{"formula": "melt-quenched amorphous Si-N-C (38 at.% N and 8 at.% C, balance Si, ρ = 2.818 g/cm³)", "xc": "ML-r²SCAN+rVV10", "remark": "a learned potential made the glass", "tensile modulus [GPa]": 224}